Surrogate-model predictions

Ni(110)/CeO₂(110); estimated r2SCAN+rVV10 (remark: this method failed a lab check: work of separation); work of separation W_sep: 1.74 J m⁻²
Ru(0001) on Mo₂N(100); estimated r2SCAN+rVV10 (remark: this method has passed no lab check, and failed one on pairs that react); work of separation W_sep: 4.32 J m⁻²
CoSi(100)/ZrTe(10-10); estimated r2SCAN+rVV10; work of separation W_sep: 1.07 J m⁻²
Ta₂GaC(0001)/KPrTe₂(0001); estimated r2SCAN+rVV10 (remark: this method failed a lab check: work of separation); work of separation W_sep: 0.6 J m⁻²
TmIn₃(111)/Cu₃Sn(100); estimated r2SCAN+rVV10; work of separation W_sep: 1.87 J m⁻²
I4/mmm In(101) on Pm-3n V3Ge(100); estimated r2SCAN+rVV10; work of separation W_sep: 2.4 J m⁻²
P6/mmm YCu5(10-10) on I4/mmm Pt2Si(101); estimated r2SCAN+rVV10; work of separation W_sep: 3.28 J m⁻²
TiB₂(0001)/Ti₂N(110); estimated r2SCAN+rVV10; work of separation W_sep: 6.42 J m⁻²
Hf₂Si(101)/TiN(100); estimated r2SCAN+rVV10; work of separation W_sep: 2.02 J m⁻²
Ru(10-10)/ZrC(100); estimated r2SCAN+rVV10; work of separation W_sep: 3.29 J m⁻²
LaBi(100)/VN(100); estimated r2SCAN+rVV10; work of separation W_sep: 1.1 J m⁻²
CuZn(110) on Ta-terminated TaB₂(0001); estimated r2SCAN+rVV10 (remark: this method has passed no lab check, and failed one on pairs that react); work of separation W_sep: 3.99 J m⁻²